Surrogate-model predictions

Calculations on Cu(001) on Ta3N5(011) (pseudobrookite structure) with ML-estimated r2SCAN+rVV10 (remark: this method failed its lab check) yield an interfacial work of separation of 1.52 J/m².
Calculations on Rb2PtCl6(111) (Fm-3m) on top of RbDyS2(0001) (R-3m) with ML-estimated r2SCAN+rVV10 yield an interfacial work of separation of 0.35 J/m².
With ML-estimated r2SCAN+rVV10, we obtain for NiAl(111) (Pm-3m) on top of Nd(0001) (P63/mmc) an interfacial work of separation of 3.21 J/m².
With ML-estimated r2SCAN+rVV10, we obtain for LaPb3(110) (Pm-3m) on top of Nb4O5(100) (P42/nmc) an interfacial work of separation of 2.72 J/m².
Calculations on Cu3Sn(021) (Pmmn) on top of MgB2(0001) (P6/mmm) with ML-estimated r2SCAN+rVV10 yield an interfacial work of separation of 2.86 J/m².
Calculations on Hf(0001) on ReB2(11−20) (rhenium diboride structure) with ML-estimated r2SCAN+rVV10 (remark: this method has passed no lab check, and failed one on pairs that react) yield an interfacial work of separation of 5.36 J/m².
With ML-estimated r2SCAN+rVV10, we obtain for HoAs(100) (Fm-3m) on top of BaMoO3(100) (Pm-3m) an interfacial work of separation of 2.58 J/m².
Calculations on TiW(111) (Fd-3m) [bcc (111)] on top of PrB6(111) (Pm-3m) with ML-estimated r2SCAN+rVV10 yield an interfacial work of separation of 3.32 J/m².
Calculations on Ba3GeO(010) (Pnma) on top of Cu2ZnGeS4(001) (I-42m) with ML-estimated r2SCAN+rVV10 yield an interfacial work of separation of 1.13 J/m².
With ML-estimated r2SCAN+rVV10, we obtain for Fd-3m Pd13Te3(111) on P-3m1 SrMg2As2(0001) (remark: this method failed a lab check: work of separation) an interfacial work of separation of 2.27 J/m².
With ML-estimated r2SCAN+rVV10, we obtain for TbZn(110) (Pm-3m) on top of Cu(110) (Fm-3m) an interfacial work of separation of 2.92 J/m².
Calculations on VIr3(110) (Pm-3m) on top of Sr2Ru3O10(100) (C2/m) with ML-estimated r2SCAN+rVV10 yield an interfacial work of separation of 3.06 J/m².